Estimated by a model fitted to DFT

Q: What does ML-predicted r2SCAN+rVV10 give for Al(100) grown on Ge2As2Te5(0001) (remark: this method failed a lab check: work of separation)?
A: The work of separation per unit area is 0.7 J m⁻².

Task: estimate the ML-predicted r2SCAN+rVV10 result for YNi2(111) grown on PbCl2(001) (remark: this method failed a lab check: work of separation).
Answer: work of separation per unit area 2 J m⁻²

Q: What does ML-predicted r2SCAN+rVV10 give for HfO2(011) [Pbca] grown on c-BN(110)?
A: The work of separation per unit area is 1.3 J m⁻².

Q: What does ML-predicted r2SCAN+rVV10 give for Hf(0001) grown on Nb3Ge(111)?
A: The work of separation per unit area is 3.7 J m⁻².